Rough figures, taken from calculations and perturbed at random

Crystal	Symmetry	Case	Theory	Transition level below conduction band (0/-1) [eV]
alpha-Al$_2$O$_3$	R$\bar{3}$c	pair made of substitutional Ca on the Al site and substitutional N on the O site	approximate HSE	5.52